At the ML-r2SCAN+rVV10 level, (GeO₂)₀.₅₈(HfO₂)₀.₂₂(ZrO₂)₀.₂ glass (remark: a learned potential made the glass) shows a density of 5.44 g/cm^3.
According to ML-r2SCAN, (Al₂O₃)₀.₂₉₉(SiO₂)₀.₅₈₄(HfO₂)₀.₁₁₇ glass (remark: a learned potential made the glass) has a static dielectric constant ε0 of 6.57.
According to ML-r2SCAN, MgSe₅Bi (100) (No. 123) has a surface energy per unit area of 0.16 J/m².
At the ML-r2SCAN level, Ti3Mo on amorphous HfSiO4 (remark: a learned potential made the glass) shows an unrelaxed W_sep of 2.94 J/m².
At the ML-r2SCAN level, Gd₂WO₆ (120) (No. 19) (from the bulk band edges) shows an ionisation energy of 7.06 eV.
According to ML-r2SCAN, Nb₂Ru₄ZnSn (112) (No. 123) has a surface energy per unit area of 2.37 J/m².
At the ML-r2SCAN+rVV10 level, K₂LiHg₃H₈Cl₅ (No. 12) shows an effective mass of holes of 1.85 mₑ.
At the ML-r2SCAN level, LiCu₃Si (No. 63) shows a compression modulus of 116 GPa.